Surrogate-model predictions

- tetragonal ZnP₂ (001) on top of cubic AlAs (100): surrogate r²SCAN+rVV10 work of separation 1 J/m²
- TiAl (101)/Ta-terminated ε-TaN-type TaN (0001) interface: surrogate r²SCAN+rVV10 (remark: this method has passed no lab check, and failed one on pairs that react) work of separation 4.9 J/m²
- L12 CuAu₃ (111) on top of hexagonal La (0001): surrogate r²SCAN+rVV10 work of separation 3 J/m²
- P-3m1 SrMg2As2(0001) on Fm-3m K2S(111): surrogate r²SCAN+rVV10 work of separation 0.5 J/m²
- cubic PtSn₂ (110) on top of cubic ZrO₂ (111): surrogate r²SCAN+rVV10 (remark: this method failed a lab check: work of separation) work of separation 0.4 J/m²
- cubic V₃Si (100) on top of hexagonal Ru (10-11): surrogate r²SCAN+rVV10 work of separation 5.7 J/m²
- Zn (0001)/NbSi₂ (0001) interface: surrogate r²SCAN+rVV10 (remark: this method has passed no lab check, and failed one on pairs that react) work of separation 2.2 J/m²
- cubic ZrN (100) on top of tetragonal SnF₄ (001): surrogate r²SCAN+rVV10 (remark: this method failed a lab check: work of separation) work of separation 2.8 J/m²
- I4/mmm Pt2Si(112) on Pnnm CrB4(101): surrogate r²SCAN+rVV10 work of separation 2.9 J/m²
- cubic NiMnSb (110) on top of β-BaCu₄S₃ (021): surrogate r²SCAN+rVV10 (remark: this method failed a lab check: work of separation) work of separation 1.4 J/m²
- tetragonal Zr₅Te₄ (100) on top of monoclinic ZrSe₃ (101): surrogate r²SCAN+rVV10 (remark: this method failed a lab check: work of separation) work of separation 0.5 J/m²
- bcc W (100) on top of anti-Ruddlesden–Popper Ca₄Bi₂O (001): surrogate r²SCAN+rVV10 (remark: this method failed a lab check: work of separation) work of separation 1.6 J/m²